Within ML-DFT-r2SCAN, Mn2TiSr8N8 [C2/m] is found to have a shear modulus of 33.9 GPa.